Task: estimate the ML-DFT-r2SCAN result for CaRu4B4 (#86).
Answer: formation energy per atom -0.4 eV per atom

Q: What does ML-DFT-r2SCAN give for La2Pt4Al3Ge (#115)?
A: The formation energy per atom is -1.2 eV per atom.

Q: What does ML-PBEsol + SOC give for Mg2Al3Ir8Pt3 (#162)?
A: The resistivity ρ at 300 K is 14 μΩ cm.

Q: What does ML-r²SCANh give for LuTe3As3O15 (#1) (remark: without LO-TO splitting)?
A: The maximum zone-center phonon frequency (no LO-TO splitting) is 935 cm⁻¹.